This document contains no calculations or measurements, only machine-learned estimates of what each named method would give. Some random noise has been added.

Turning to an overlayer of AgMg(110) on rhombohedral MoB2-type MoB2(10-14) with 1.3e15 S atoms per square centimetre at the buried interface (remark: this method has passed no lab check, and failed one on pairs that react), the ML-r2SCAN+rVV10 relaxed separation work amounts to about 1.6 J/m².
ML-r2SCAN+rVV10 predicts the relaxed separation work (lower of the values for leaving the impurity on the film or on the substrate) for the Ag(111)-on-Ti2N(101) (anti-rutile structure) interface carrying O at a coverage of 1/3 ML (remark: this method has passed no lab check, and failed one on pairs that react) to be about 1.4 J/m2.
The ML-r2SCAN+rVV10 data give the interfacial work of separation (both surfaces relaxed, impurity retained by the one that binds it more strongly) for the Pd(001)/rutile-type SnO2(101) boundary decorated with H impurities at 3.1e14 cm⁻² (remark: this method failed a lab check: a work of adhesion's change between two substrates) as 1.7 J/m2.
Entry for an overlayer of Pd(111) on HfO2(101) (tetragonal zirconia structure) with an amount of F equivalent to 0.14 ML at the buried interface (remark: not checked against measurements): ML-r2SCAN separation energy per unit area (after relaxation, impurity kept on the side that minimizes the energy) = 1.0 J/m2.
The ML-r2SCAN data give the relaxed separation work (lower of the values for leaving the impurity on the film or on the substrate) for the Tl(0001)-on-B-ended CuAl2-type W2B(001) interface carrying 8.9 atoms of Cl per square nanometre (remark: not checked against measurements) as 0.1 J/m2.
The short answer is that the ML-r2SCAN interfacial work of separation for the Tl(0001)/O-ended delafossite-type PtCoO2(0001) interface after the addition of 5.6e14 N atoms per square centimetre (remark: not checked against measurements) is about 0.1 J/m².
Density functional theory with ML-r2SCAN puts the relaxed adhesion energy (work per area to split the interface, minimized over which surface keeps the impurity) for a film of Na(110) on N-ended TaN(11-21) (ε-TaN structure) with Cl at 1 monolayer coverage at the interface (remark: not checked against measurements) at 1.3 J/m2.
Q: What is the ML-r2SCAN+rVV10 relaxed separation energy per unit area for a layer of AgMg(110) on a substrate of rhombohedral MoB2-type MoB2(10-14) with B at 0.17 monolayer coverage sandwiched between them (remark: this method has passed no lab check, and failed one on pairs that react)? A: 2.4 J/m2.
The ML-r2SCAN+rVV10 result for the film-substrate work of separation (including relaxation, with the impurity remaining on the surface where it is more stable) of Mo(110) in contact with CrB-type NbB(111) across an interface containing 6.8e14 C atoms per square centimetre (remark: this method has passed no lab check, and failed one on pairs that react) is about 4.7 J/m2.
With the ML-r2SCAN+rVV10 functional, the separation energy per unit area (after relaxation, impurity kept on the side that minimizes the energy) for an overlayer of Sn(100) on α-cristobalite-type SiO2(111) with F impurities at 4.8e14 cm⁻² at the buried interface (remark: this method failed a lab check: a work of adhesion's change between two substrates) works out to 0.6 J/m².
Density functional theory with ML-r2SCAN puts the film-substrate work of separation (including relaxation, with the impurity remaining on the surface where it is more stable) for Ta(110)/Mn5Si3-type Ti5Si3(10-10) with 9.2 atoms of F per square nanometre between film and substrate (remark: not checked against measurements) at 0.83 J/m².
ML-r2SCAN work of separation after relaxation for a film of Sn(100) on fluorite-type CeO2(111) with Cr at 3.5 atoms per nm² at the interface (remark: not checked against measurements): about 1.0 J/m².
For polar orthorhombic hafnia-type ZrO2(110) coated with Au(111), with O impurities at 1.2e15 cm⁻² at the boundary (remark: not checked against measurements), we find the ML-r2SCAN work of separation to be 0.4 J/m².
